Estimates, from a fitted model

For each compound: ML-estimated unit-cell parameter c [Å]; ML-estimated Debye temperature [kelvins]; ML-estimated shear modulus [gigapascals]
tetragonal BaOP [I4_1md, no. 109]: 11.09 262 27.6
trigonal Eu0.665Pr0.285Zn2P2 [P-3m1, no. 164]: 9.99 317 43.1
tetragonal MnSiTe4Tl2 [I-42m, no. 121]: 7.65 133 10.6
hexagonal AgF4Sm [P-6, no. 174]: 6.80 289 28.0
hexagonal MgNdRh [P-62m, no. 189]: 4.626 215 24.8
trigonal La6Ni0.03Mn0.97Ge2S14 [P3, no. 143]: 6.47 277 28.3
tetragonal O3P2Se2 [I-4c2, no. 120]: 7.85 196 8.6
hexagonal Dy6GeSb2 [P-62m, no. 189]: 5.06 232 38.3
trigonal CuIrO6Sr [P-31c, no. 163]: 6.60 309 33.4
La3FeAlS7 [P63]: 6.12 276 26.8
hexagonal Sc0.81Mo0.19Fe2 [P6_3/mmc, no. 194]: 9.35 430 64
tetragonal AgCoCuF6 [P4_2/mnm, no. 136]: 8.34 270 19.2
tetragonal Eu2Fe6P5 [I4/mmm, no. 139]: 7.13 355 58
Fe2Hf0.69Nb0.31 [P63/mmc]: 8.10 392 86
hexagonal InPtSc [P-62m, no. 189]: 3.424 237 39.9
tetragonal NiPRh [P4/nmm, no. 129]: 5.24 407 80
Nb0.14Ti0.86Se2 [P-3m1]: 8.32 230 23.9
trigonal F6K3Rh [P-31c, no. 163]: 7.46 288 15.9
Nb2In0.49Sn0.51C [P63/mmc]: 17.09 403 91
tetragonal AsIr3 [P4_2/n, no. 86]: 5.24 282 101
hexagonal CdNa6O4 [P6_3mc, no. 186]: 6.86 406 28.6
trigonal C6MnN12Rb2Sn2 [P-31m, no. 162]: 10.75 295 20.4
trigonal AuNa2TbZn [P-3m1, no. 164]: 7.02 180 14.5
tetragonal Fe1.89Ni0.9Pd0.189Pt0.021P [I-4, no. 82]: 4.537 390 62
hexagonal Zr1.83Nb0.17Al0.5Sn0.5C [P6_3/mmc, no. 194]: 17.65 464 92
rhombohedral Zn0.78Cd0.22CO3 [R-3c, no. 167]: 15.65 476 44.2
tetragonal Ag3Cd5 [I4/mcm, no. 140]: 5.53 203 22.1
P2Sn5Ir6 [P-62m]: 6.49 262 74
tetragonal AgFPbTe [P4/nmm, no. 129]: 9.77 154 15.0
Ba2MnN2 [I4/mmm]: 9.58 221 23.3
tetragonal In0.85Sn0.15 [I4/mmm, no. 139]: 7.31 113 6.3
tetragonal Ba0.9955Pr0.003Ti0.25Zr0.75O3 [I4/mcm, no. 140]: 9.84 502 96